ML estimates (not simulated directly)

ML-r2SCAN run on Zn9Sr2Mn (P4/mmm, tetragonal), neutral Mn vacancy, at the Mn-rich extreme finished: ΔE_f = 0.56 eV
ML-r2SCAN+rVV10 run on Ca2SnSiBi4 (I-4m2, tetragonal), neutral Bi vacancy, at the Bi-rich extreme finished: ΔE_f = 0.37 eV
ML-r2SCAN run on Ta4VFe2AgO14 (P-3m1), neutral O vacancy, O-rich finished: ΔE_f = 4.96 eV
ML-r2SCAN run on ThCr2B6 (Immm), neutral Cr vacancy, Cr-rich finished: ΔE_f = 2.27 eV
ML-r2SCAN+rVV10 run on Zn2SSe (P3m1, trigonal), neutral Se vacancy, at the Se-rich extreme finished: ΔE_f = 3.82 eV
ML-r2SCAN run on Ag2AlSn (P4/mmm, tetragonal), neutral Sn vacancy, at the Sn-rich extreme finished: ΔE_f = 0.09 eV
ML-r2SCAN run on ZnAg4HgTe2S2 (P21, monoclinic), neutral S vacancy, at the S-rich extreme finished: ΔE_f = 1.52 eV
ML-r2SCAN run on Ti5OC4 (Immm, orthorhombic), neutral C vacancy, at the C-rich extreme finished: ΔE_f = 0.83 eV
ML-r2SCAN+U run on Na2CrMoO4 (P2/m, monoclinic), neutral Na vacancy, at the Na-rich extreme finished: ΔE_f = 2.16 eV
ML-r2SCAN run on Ti6Pb2O (P-3m1), neutral O vacancy, O-rich finished: ΔE_f = 5.68 eV
ML-r2SCAN run on SrMg2Au (Cmcm), neutral Sr vacancy, Sr-rich finished: ΔE_f = 2.17 eV
ML-r2SCAN run on Gd3Pd4 (R-3, rhombohedral), neutral Gd vacancy, at the Gd-rich extreme finished: ΔE_f = 2.81 eV
ML-r2SCAN+U run on SrLaCuTiO6 (Pmma, orthorhombic), neutral O vacancy, at the O-rich extreme finished: ΔE_f = 0.71 eV
ML-r2SCAN+rVV10 run on Ca5SSe4 (I-4, tetragonal), neutral Se vacancy, at the Se-rich extreme finished: ΔE_f = 5.00 eV
ML-r2SCAN run on Hg2Zn3S5 (Imm2, orthorhombic), neutral S vacancy, at the S-rich extreme finished: ΔE_f = 1.58 eV
ML-r2SCAN run on Fe2VGa (Fm-3m, cubic), neutral Ga vacancy, at the Ga-rich extreme finished: ΔE_f = 2.62 eV
ML-r2SCAN+U run on Mg2HfWO6 (R-3, rhombohedral), neutral O vacancy, at the O-rich extreme finished: ΔE_f = 6.28 eV
ML-r2SCAN run on Li31MnO8SeCl15 (P2), neutral O vacancy, O-rich finished: ΔE_f = 6.00 eV
ML-r2SCAN run on HgMg2BaO4 (I-4), neutral Mg vacancy, Mg-rich finished: ΔE_f = 8.06 eV
ML-r2SCAN+rVV10 run on Tl3YBi2Se6 (C2/c, monoclinic), neutral Se vacancy, at the Se-rich extreme finished: ΔE_f = 2.41 eV
ML-r2SCAN run on WFeCo2 (Ama2, orthorhombic), neutral W vacancy, at the W-rich extreme finished: ΔE_f = 2.26 eV
ML-r2SCAN run on Hf6CrPC4 (P-31m, trigonal), neutral C vacancy, at the C-rich extreme finished: ΔE_f = 2.20 eV
ML-r2SCAN run on Co8PdS8 (Fm-3m, cubic), neutral Co vacancy, at the Co-rich extreme finished: ΔE_f = 0.77 eV
ML-r2SCAN run on LaLuMgIn (F-43m), neutral Mg vacancy, Mg-rich finished: ΔE_f = 0.70 eV